Rough figures, taken from calculations and perturbed at random

Formula, Space group, Case, Functional, Remark, Result
monoclinic HfO2, P21/c, C on O's site next to S on O's site, approximate HSE06 hybrid DFT, a level of C_O–S_O may be missing, binding energy (positive if they attract) (C_O(-2) + S_O(0) → C_O–S_O(-2)) 0.2 eV
GaN, -, Sc_Ga-F_N pair, approximate HSE06 hybrid DFT, -, binding energy (positive if they attract) (F_N(+2) + Sc_Ga(0) → F_N–Sc_Ga(+2)) 0.09 eV
4H-SiC, P63mc, As on Si's site next to Cl on C's site, approximate HSE06 hybrid DFT, -, binding energy (positive if they attract) (As_Si(+1) + Cl_C(-1) → As_Si–Cl_C(0)) 1.62 eV